Bi3Mn4Ta2Te9 (Cm); ML-r2SCAN+rVV10; absorptive part ε2 of the interband dielectric function averaged from 800 to 2500 nm: 11
SrCaAgGa (Amm2); ML-r2SCAN meta-GGA; absorptive part ε2 of the interband dielectric function averaged from 800 to 2500 nm: 28
Al3Ti3Y7Ce5N9 (P4/mmm); ML-r2SCAN meta-GGA; absorptive part ε2 of the interband dielectric function averaged from 800 to 2500 nm: 25
Al5Pd2Y (Immm); ML-r2SCAN meta-GGA; absorptive part ε2 of the interband dielectric function averaged from 800 to 2500 nm: 28